# Machine-learning estimates

At the ML-r2SCAN meta-GGA level, the (111) surface of IrMg2 (Fm-3m) shows an adsorption energy of OOH by r2SCAN of 2.28 eV.
At the ML-r2SCAN meta-GGA level, K2 Na2 O14 Rb2 Ru3 Sb1 (P-1) shows a predicted band gap of 0.40 eV.